| Compound | Symmetry | Theory | Result |
|---|---|---|---|
| TlErSe₂ | R3̄m | ML-r2SCAN+rVV10 | hole eff. mass 0.276 mₑ |
| ZnCoF6 | P-31c | ML-r2SCAN+U | hole eff. mass 11.3 mₑ |
| C₁₆H₁₅N₃TeMo | P1̄ | ML-r2SCAN+rVV10 | hole eff. mass 8.9 mₑ |
| In2SiTe | I-42d | ML-r2SCAN+rVV10, averaged at 300 K | average hole effective mass 0.42 mₑ |
| InF₃ | Fd3̄m | ML-r²SCAN | hole eff. mass 4.9 mₑ |
| K₂BaI₄ | Cmmm | ML-r2SCAN+rVV10 | hole eff. mass 2.50 mₑ |
| Cs2KGa3F12 | R-3m | ML-r²SCAN | hole eff. mass 18.1 mₑ |
| YCrO3 | Pnma | ML-r2SCAN+U | hole eff. mass 4.3 mₑ |
| MgGe₂O₅ | Pbam | ML-r²SCAN | hole eff. mass 4.8 mₑ |
| La₂Ti₂SnO₉ | Cmc2₁ | ML-r²SCAN | hole eff. mass 4.8 mₑ |
| CrZrSbO6 | P-31c | ML-r2SCAN+U | hole eff. mass 6.4 mₑ |
| RbTlBeBr4 | P-1 | ML-r2SCAN+rVV10 | hole eff. mass 2.11 mₑ |